These calculated values have been blurred a little, so none is exact

| Formula | Symmetry | Case | Functional | Remark | Result |
|---|---|---|---|---|---|
| monoclinic ZrO2 | - | N(i), q = -3 | approximate r2SCAN | The r2SCAN search in 96 sites also met a path whose top is at only about 1.2 eV | energy barrier for diffusion (excluding formation) (within the (1 0 0) plane) 2.35 eV |
| GeO2 | P3121 | In(i) [+3], α-quartz | approximate r2SCAN | - | migration barrier (along [0 0 1]) 0.18 eV |
| Sc2O3 | Ia-3 | S migration by the interstitial mechanism, bixbyite, charge +2 | approximate r2SCAN | - | activation energy for migration (in all three dimensions) 0.86 eV |
| ZnSe | - | interstitial As carrying total charge +1, zinc-blende | approximate r2SCAN | - | diffusion barrier (in all three dimensions) 0.78 eV |
| BN | F-43m | Si migration by the vacancy mechanism, zinc-blende, on B's site, paired with a vacancy of B, charge -2 | approximate r2SCAN | - | long-range migration barrier (in all three dimensions) 3.75 eV |
| zinc-blende GaAs | - | Al_Ga–V_Ga pair, q = -3 | approximate HSE06 | - | activation energy for migration (in all three dimensions) 1.74 eV |
| anatase TiO2 | - | +3 state of O-site Cl with an adjacent O vacancy | approximate HSE06 | The r2SCAN search in 96 sites also met a path whose top is at only about 1.5 eV | migration barrier (in all three dimensions) 2.1 eV |
| germanium | - | interstitial Mo atoms with charge 0 | approximate r2SCAN | At the highest saddle the closed shell isn't the lowest electronic state; If the spin changes on the way, to 2 unpaired electrons, the barrier in r2SCAN in the smaller cell could be as low as 0.80 eV; If the spin changes on the way, to 4 unpaired electrons, the barrier in r2SCAN could be as low as 0.80 eV; If the spin changes on the way, to 4 unpaired electrons, the barrier in HSE06 could be as low as 0.87 eV | energy barrier for diffusion (excluding formation) (in all three dimensions) 1.48 eV |
| LiTaO3 | R3c | interstitial helium diffusion, rhombohedral, charge 0 | approximate HSE06 | - | kinetic barrier to long-range diffusion (in all three dimensions) 0.96 eV |
| Ni | Fm-3m | vanadium migration by the vacancy mechanism, fcc, on Ni's site, paired with a vacancy of Ni | approximate r²SCAN | - | migration barrier for 3D diffusion 0.91 eV |
| Cu2O | - | Al_int, q = +1, cuprite | approximate r2SCAN | The r2SCAN search in the smaller supercell gave a path whose top lies 0.6 eV above this path's highest saddle in that same cell; r2SCAN's barrier changed by +0.35 eV from the smaller supercell to the larger, so it may not be converged in the cell's size; In r2SCAN a form with the displaced host atom further from the guest, or the host further rearranged, lies up to 0.2 eV below the lowest compact form | migration barrier (in all three dimensions) 0.56 eV |
| monoclinic HfO2 | - | vacancy-mediated Sc_Hf (V_Hf partner) with charge -5 | approximate HSE06 | The guest and the vacancy have formal charges of one sign, so they may repel, and be kept together only by the definition | migration barrier (along [0 0 1]) 2.41 eV |
| BAs | F-43m | Ta in interstitial configuration, q = +1, zinc-blende | approximate HSE06 | - | migration barrier (in all three dimensions) 2.94 eV |
| WS2 | P63/mmc | Si interstitial with charge +2, bulk 2H | approximate HSE06 | r2SCAN's barrier changed by -0.11 eV from the smaller supercell to the larger, so it may not be converged in the cell's size | rate-limiting migration barrier (within the (0 0 1) plane) 1.38 eV |
| SiC | F-43m | Al(Si) diffusing via V(Si) carrying total charge -2, 3C, unpaired electrons: 3 | approximate r2SCAN | The lowest form has the vacancy as far from the guest as the definition allows, so they may repel, and be kept together only by the definition; If the spin changes on the way, to 1 unpaired electrons, the barrier in r2SCAN could be as low as 3.68 eV; If the spin changes on the way, to 1 unpaired electrons, the barrier in HSE06 could be as low as 3.61 eV | migration barrier (in all three dimensions) 3.71 eV |
| ZrSiO4 | - | Ru_int^+1, zircon-type, unpaired electrons: 1 | approximate r2SCAN | If the spin changes on the way, to 3 unpaired electrons, the barrier in r2SCAN could be as low as 1.00 eV; If the spin changes on the way, to 3 unpaired electrons, the barrier in HSE06 could be as low as 1.02 eV | migration barrier (at least along [0 0 1]) 1.28 eV |
| wurtzite GaN | - | +1 state of Fe_int, unpaired electrons: 3 | approximate HSE06 | - | hopping barrier for long-range diffusion (within the (0 0 1) plane) 1.32 eV |
| Si3N4 | - | interstitially diffusing Be [+2], β-phase | approximate HSE06 | - | migration barrier (along [0 0 1]) 0.74 eV |
| SnO2 | P42/mnm | Br_int [+1], rutile | approximate r2SCAN | - | long-range migration barrier (along [0 0 1]) 0.41 eV |
| InGaZnO4 | P2/m | +2 state of the Ag interstitial, ordered crystalline, unpaired electrons: 1 | approximate r2SCAN | In r2SCAN a form with the displaced host atom further from the guest, or the host further rearranged, lies up to 0.2 eV below the lowest compact form | migration barrier (along [0 1 0]) 1.16 eV |
| Ta | - | W(Ta) diffusing via V(Ta), bcc | approximate r2SCAN | - | kinetic barrier to long-range diffusion (in all three dimensions) 1.21 eV |
| BeO | - | interstitial Ta [+2], wurtzite, unpaired electrons: 1 | approximate HSE06 | - | migration energy (within the (0 0 1) plane) 1.89 eV |
| HfSiO4 | I41/amd | N substituting O and migrating via a O vacancy with charge -1, zircon-type | approximate r2SCAN | At the highest saddle the closed shell isn't the lowest electronic state | rate-limiting migration barrier (along [0 1 0]) 4.09 eV |
| Mo | Im-3m | tantalum migration by the vacancy mechanism, bcc, on Mo's site, paired with a vacancy of Mo | approximate r2SCAN | - | rate-limiting migration barrier (in all three dimensions) 1.26 eV |
| W | Im-3m | substitutional Cr on the W sublattice diffusing with a W vacancy, bcc | approximate r2SCAN | The final single points moved r2SCAN's barrier by +0.25 eV, so it depends on the k-points, or on which electronic state a run finds | migration enthalpy (in all three dimensions) 1.77 eV |